## Si/AlSb0.375P0.625, pseudomorphic on Ge(110)
ML-HSE06 + SOC results
remark: this method failed a lab check
hole barrier from the first layer into the second: 0.00 eV

## AcAl2RhO8 (P2/m)
ML-r2SCAN+U results
energy of formation: -2.37 eV per atom

## a-SiAlBLaON (13 at.% Si, 12.1 at.% Al, 12.1 at.% B, 4.6 at.% La, 36.1 at.% O and 22.1 at.% N)
ML-r²SCAN results
remark: a learned potential made the glass
static dielectric constant: 8.9

## magnesium selenide (P4_2/mnm), neutral Mg vacancy defect, Mg-rich growth conditions
ML-r2SCAN+rVV10 results
defect formation energy: 5.60 eV